Machine-learning estimates, not calculations

Task: estimate the surrogate HSE06 result for Re migration by the interstitial mechanism in Al2O3 (space group C2/m) (θ-phase, charge +2).
Answer: migration barrier 1.24 eV

Q: What does ML-r²SCAN give for migration of the O interstitial in SiC (space group P6₃mc) (4H, 2+ charge state)?
A: The migration barrier is 3.02 eV.